Machine-learning estimates, not calculations

Interstitial H next to interstitial Li in diamond cubic Si (Fd-3m) was studied in surrogate DFT-HSE06, where its binding energy (positive if they attract) (between neutral defects) equals 1.59 eV.
Chlorine substituting for nitrogen next to hydrogen in an interstitial position in wurtzite AlN was studied in ML-estimated DFT-HSE06 (remark: shallow levels aren't counted), where its transition level above valence band (+1/-1) equals 5.39 eV.
Lithium substituting for magnesium next to sulfur substituting for oxygen in rock salt MgO was studied in ML-estimated DFT-HSE06, where its binding energy (positive if they attract) (Li_Mg(-1) + S_O(0) → Li_Mg–S_O(-1)) equals 0.37 eV.
Boron substituting for tin next to indium substituting for tin in rutile SnO2 was studied in surrogate DFT-HSE06 (remark: shallow levels aren't counted), where its transition level above valence band (-1/-2) equals 1.49 eV.
Indium substituting for germanium next to manganese in an interstitial position in zinc blende Si0.5Ge0.5 (#216) (an ordered alloy) was studied in estimated DFT-HSE06, where its binding energy (positive if they attract) (between neutral defects) equals 1.4 eV.
Within surrogate DFT-HSE06, Mn on Hf's site next to Ti on Hf's site in HfZrO4 (Pc) (an ordered alloy) is found to have a binding energy (positive if they attract) (Mn_Hf(-2) + Ti_Hf(0) → Mn_Hf–Ti_Hf(-2)) of 0.17 eV.
Within ML-predicted DFT-HSE06, C on O's site next to Sb on Al's site in α-Al2O3 (R-3c) is found to have a binding energy (positive if they attract) (between neutral defects) of 4.36 eV.
Within ML-estimated DFT-HSE06, boron substituting for molybdenum next to chlorine in an interstitial position in 2H-MoS2 (#194) (remark: shallow levels aren't counted) is found to have a transition level above valence band (0/-1) of 0.2 eV.
Within ML-estimated DFT-r2SCAN, La migration by the vacancy mechanism in BeO (P63mc) (wurtzite, on Be's site, paired with a vacancy of Be, charge -1) is found to have a migration barrier of 2.59 eV.
Mn_i migration in InP (#216) (zinc-blende, q = 0) was studied in estimated DFT-r2SCAN, where its migration barrier equals 0.6 eV.
Fluorine substituting for oxygen next to selenium substituting for oxygen in InGaZnO4 (#10) (an ordered alloy) was studied in estimated DFT-HSE06, where its binding energy (positive if they attract) (between neutral defects) equals 0.19 eV.
Ge_i migration in GaAs (#216) (zinc-blende, q = -2) was studied in ML-predicted DFT-r2SCAN, where its migration barrier equals 0.96 eV.
La on Zn's site next to interstitial Cr in zinc-blende ZnS (F-43m) was studied in ML-DFT-HSE06, where its binding energy (positive if they attract) (between neutral defects) equals 0.86 eV.
Vacancy-assisted diffusion of substitutional fluorine on oxygen sites in SrTiO3 (#140) (tetragonal, q = +3) was studied in estimated DFT-HSE06, where its migration barrier equals 0.73 eV.
Rhenium substituting for silicon next to yttrium substituting for silicon in zircon-type ZrSiO4 was studied in surrogate DFT-HSE06, where its binding energy (positive if they attract) (Fermi level at mid-gap) equals 0.47 eV.
Aluminum substituting for zinc next to the zinc self-interstitial in wurtzite ZnO (#186) was studied in ML-estimated DFT-HSE06, where its binding energy (positive if they attract) (Al_Zn(+1) + Zn_i(+2) → Al_Zn–Zn_i(+3)) equals -1.08 eV.
Magnesium substituting for boron next to a vacant boron site in c-BN was studied in estimated DFT-HSE06, where its binding energy (positive if they attract) (Mg_B(0) + v_B(0) → Mg_B–v_B(0)) equals 2.29 eV.
Within ML-predicted DFT-HSE06, manganese substituting for hafnium next to niobium substituting for hafnium in HfO2 (#29) is found to have a binding energy (positive if they attract) (Mn_Hf(+2) + Nb_Hf(+1) → Mn_Hf–Nb_Hf(+3)) of -0.12 eV.
Within ML-estimated DFT-HSE06, Ni on Ge's site next to Zn on Ge's site in diamond-cubic Ge (Fd-3m) is found to have a binding energy (positive if they attract) (Fermi level at the conduction band's bottom) of -0.54 eV.
Ge on Zr's site next to P on Zr's site in monoclinic ZrO2 (P21/c) was studied in ML-estimated DFT-HSE06, where its binding energy (positive if they attract) (Ge_Zr(0) + P_Zr(+1) → Ge_Zr–P_Zr(+1)) equals 0.65 eV.
Within ML-predicted DFT-HSE06, iron in an interstitial position next to sodium in an interstitial position in β-Si3N4 (remark: shallow levels aren't counted) is found to have a transition level above valence band (+2/+1) of 2.3 eV.
Within ML-estimated DFT-HSE06, lanthanum substituting for silicon next to sodium substituting for hafnium in hafnon (HfSiO4) (remark: shallow levels aren't counted) is found to have a transition level below conduction band (-1/-2) of 5.41 eV.
Within ML-predicted DFT-HSE06, aluminum substituting for gallium next to nitrogen substituting for oxygen in β-Ga2O3 is found to have a binding energy (positive if they attract) (Al_Ga(0) + N_O(+3) → Al_Ga–N_O(+3)) of -0.31 eV.
Within estimated DFT-r2SCAN, N_i migration in ZnTe (#216) (zinc-blende, q = -2) is found to have a migration barrier of 1.02 eV.